| Formula | Symmetry | Method | Energy of cohesion [eV atom⁻¹] |
|---|---|---|---|
| MgInSiN3 | Cc | ML-r²SCAN | 4.77 |
| Ca2La9Zn15Sn3Ru5 | P4mm | ML-r²SCAN | 3.46 |
| Sr2ZnN | Immm | ML-r2SCAN+rVV10 | 3.08 |
| Rb2NaAlO3 | C2/m | ML-r2SCAN+rVV10 | 4.31 |
| Ti3V4Ru2Rh2W | C2/m | ML-r²SCAN | 5.88 |
| SrAu3GaS4 | P-1 | ML-r²SCAN | 3.76 |
| Ti3AuSb5 | I-42d | ML-r2SCAN+rVV10 | 3.97 |
| K3Sc2TiS6 | C2/m | ML-r2SCAN+rVV10 | 4.81 |
| In3Sb6N | R-3m | ML-r²SCAN | 2.66 |
| YPuInNi12 | P63mc | ML-r²SCAN | 4.59 |
| Cs2Zn6Cd4Hg2Se3S10 | P-4 | ML-r²SCAN | 2.77 |
| TiAsPSe6 | R3 | ML-r2SCAN+rVV10 | 3.49 |
| La3P2S | Immm | ML-r2SCAN+rVV10 | 5.90 |
| TaRuAs | Pnma | ML-r²SCAN | 6.11 |
| MgFeAg4B13 | R3m | ML-r²SCAN | 5.14 |
| Hf3CrZn3Ge2 | P-62m | ML-r²SCAN | 4.21 |